Estimates, from a fitted model

Table. ML-estimated melting temperature T_m [K].
EuAl3 1400
Rb3PrBr6 970
BaSc2GeO6 2000
KZnI3 630
La5V2 1000
Mn2S 1400
triclinic K2SrO2 (P-1) 1400
Rb2NiSnSe4 990
SeI 390
CeH3I 980
Mn5Sn2 1200
MgMn3Cu2Si5O16 1500
K3CdSnAs3 980
ErZn2 1300
LuMg2 1200
Tl3ScI6 780